Surrogate-model predictions

| Compound | Symmetry | System | Theory | Result |
|---|---|---|---|---|
| 4H-SiC | - | defect pair of a substitutional vanadium impurity at the silicon site and a substitutional beryllium impurity at the silicon site | estimated HSE06 | binding energy (positive if they attract) (Be_Si(-1) + vanadium_Si(+1) → Be_Si–vanadium_Si(0)) 0.72 eV |
| HfO2 | Pca21 | Be on Hf's site next to Ta on Hf's site | ML-HSE06 | binding energy (positive if they attract) (between neutral defects) 3.9 eV |
| alpha-Al2O3 | R-3c | Be on Al's site next to N on O's site | estimated HSE06 | binding energy (positive if they attract) (Fermi level at the valence band's top) 2.01 eV |
| diamond cubic Si | - | defect pair of a substitutional silver dopant and a substitutional silver dopant (Ag_Si–Ag_Si) | ML-HSE06 | binding energy (positive if they attract) (Ag_Si(0) + Ag_Si(+1) → Ag_Si–Ag_Si(+1)) 1.63 eV |
| monoclinic ZrO2 | - | defect pair of a substitutional silicon impurity at the oxygen site and a substitutional calcium impurity at the zirconium site (Si_O–Ca_Zr) | ML-predicted HSE06 | binding energy (positive if they attract) (Fermi level at the conduction band's bottom) -0.87 eV |
| beta-Si3N4 | - | defect pair of an oxygen interstitial and a substitutional zirconium impurity at the silicon site (O_i–Zr_Si) | ML-HSE06 | binding energy (positive if they attract) (Fermi level at the valence band's top) 0.88 eV |